Estimates for ideal, clean interfaces

Calculations on monoclinic ZnV2O6(10-1) with a tetragonal NbAs(001) overlayer with estimated r2SCAN+rVV10 (remark: this method failed a lab check: work of separation) yield a work per unit area to separate the interface into two free surfaces of 2.65 J/m².
Calculations on cubic LaRu2(100) with a cubic ScS(100) overlayer with estimated r2SCAN+rVV10 yield a work per unit area to separate the interface into two free surfaces of 2.02 J/m².
With estimated r2SCAN+rVV10, we obtain for monoclinic Lu2WO6(001) with a monoclinic ZnAs2(100) overlayer a work per unit area to separate the interface into two free surfaces of 0.57 J/m².
With estimated r2SCAN+rVV10, we obtain for bcc Li(100) with an orthorhombic PtGe2(110) overlayer a work per unit area to separate the interface into two free surfaces of 1.99 J/m².
With estimated r2SCAN+rVV10, we obtain for cubic GaN(110) with a fcc Pb(100) overlayer (remark: this method failed a lab check: work of separation) a work per unit area to separate the interface into two free surfaces of 0.93 J/m².
With estimated r2SCAN+rVV10, we obtain for Fm-3m Ni(100) on R-3m Sb(01-15) a work per unit area to separate the interface into two free surfaces of 2.28 J/m².
With estimated r2SCAN+rVV10, we obtain for cubic TiRu(110) with a C40 TaGe2(0001) overlayer a work per unit area to separate the interface into two free surfaces of 4.11 J/m².
With estimated r2SCAN+rVV10, we obtain for I4/m Zr5Te4(100) on P21/c LaTaO4(001) (remark: this method failed a lab check: work of separation) a work per unit area to separate the interface into two free surfaces of 0.5 J/m².
With estimated r2SCAN+rVV10, we obtain for Fm-3m Ni(100) on C2221 Y3TaO7(010) (remark: this method failed a lab check: work of separation) a work per unit area to separate the interface into two free surfaces of 1.25 J/m².
With estimated r2SCAN+rVV10, we obtain for cubic Mo3Ge(111) with a hexagonal MgB2(10-10) overlayer a work per unit area to separate the interface into two free surfaces of 5.99 J/m².
Calculations on Ba(110) deposited on β-NaFeO2-structured LiGaO2(010) with estimated r2SCAN+rVV10 (remark: this method failed a lab check: a work of adhesion's change between two substrates) yield a reversible work per unit area to separate the interface into two free surfaces of 1.68 J/m².
Calculations on hexagonal Ho(10-11) with a bcc K(110) overlayer with estimated r2SCAN+rVV10 yield a work per unit area to separate the interface into two free surfaces of 0.69 J/m².
With estimated r2SCAN+rVV10, we obtain for C15 LuIr2(110) with a tetragonal TaAs(103) overlayer a work per unit area to separate the interface into two free surfaces of 3.22 J/m².
With estimated r2SCAN+rVV10, we obtain for Fm-3m NdSb(100) on P3121 BeF2(10-11) (remark: this method failed a lab check: work of separation) a work per unit area to separate the interface into two free surfaces of 0.67 J/m².
Calculations on trigonal V6C5(0001) with a tetragonal Ni3P(101) overlayer with estimated r2SCAN+rVV10 yield a work per unit area to separate the interface into two free surfaces of 4.23 J/m².
With estimated r2SCAN+rVV10, we obtain for A15 Nb3Au(111) with a cubic LaRu2(100) overlayer a work per unit area to separate the interface into two free surfaces of 4.23 J/m².
With estimated r2SCAN+rVV10, we obtain for Pm-3m TbHg(100) on P213 PtAl(100) a work per unit area to separate the interface into two free surfaces of 3.04 J/m².
With estimated r2SCAN+rVV10, we obtain for monoclinic NbTe2(20-1) with an A15 Nb3Au(111) overlayer a work per unit area to separate the interface into two free surfaces of 2.41 J/m².
With estimated r2SCAN+rVV10, we obtain for D0a TaNi3(001) with a trigonal TiTe2(0001) overlayer a work per unit area to separate the interface into two free surfaces of 1.63 J/m².
With estimated r2SCAN+rVV10, we obtain for orthorhombic Sr3P4(110) with a rhombohedral LaCuO2(01-12) overlayer a work per unit area to separate the interface into two free surfaces of 1.01 J/m².
Calculations on B2 PrMg(100) with a β′-NbRu(111) overlayer with estimated r2SCAN+rVV10 yield a work per unit area to separate the interface into two free surfaces of 3.62 J/m².
Calculations on Imma BaAg2(112) on Fm-3m Cu(100) with estimated r2SCAN+rVV10 yield a work per unit area to separate the interface into two free surfaces of 2.08 J/m².
Calculations on hexagonal CaIn2P2(10-10) with a cubic NaBr(100) overlayer with estimated r2SCAN+rVV10 yield a work per unit area to separate the interface into two free surfaces of 0.33 J/m².
With estimated r2SCAN+rVV10, we obtain for Mn5Si3-type Y5Si3(0001) with a trigonal Sb2Te(0001) overlayer a work per unit area to separate the interface into two free surfaces of 2.28 J/m².
With estimated r2SCAN+rVV10, we obtain for cubic ZnAl2O4(111) with a cubic SrPd2(111) overlayer (remark: this method failed a lab check: work of separation) a work per unit area to separate the interface into two free surfaces of 3.03 J/m².
With estimated r2SCAN+rVV10, we obtain for I4/m Nb4N5(001) on P21/c Pt5Se4(001) a work per unit area to separate the interface into two free surfaces of 1.44 J/m².
Calculations on cubic LuMg(110) with a tetragonal TiSb2(101) overlayer with estimated r2SCAN+rVV10 yield a work per unit area to separate the interface into two free surfaces of 2.27 J/m².
With estimated r2SCAN+rVV10, we obtain for monoclinic ScNbO4(11-1) with a rhombohedral MoB2(10-14) overlayer (remark: this method failed a lab check: work of separation) a work per unit area to separate the interface into two free surfaces of 1.47 J/m².
Calculations on TiO2(101) [P42/mnm] with a trigonal CaCd2Sb2(10-11) overlayer with estimated r2SCAN+rVV10 yield a work per unit area to separate the interface into two free surfaces of 0.8 J/m².
With estimated r2SCAN+rVV10, we obtain for antiperovskite Ti3AlN(100) with an orthorhombic Cu3Ge(001) overlayer a work per unit area to separate the interface into two free surfaces of 2.96 J/m².
With estimated r2SCAN+rVV10, we obtain for CuPd(110) deposited on rhombohedral oxyfluoride-structured YOF(0001) (remark: this method failed a lab check: a work of adhesion's change between two substrates) a reversible work per unit area to separate the interface into two free surfaces of 0.54 J/m².
Calculations on P4/nmm InBi(001) on I4/mmm BaO2(001) with estimated r2SCAN+rVV10 (remark: this method failed a lab check: work of separation) yield a work per unit area to separate the interface into two free surfaces of 0.42 J/m².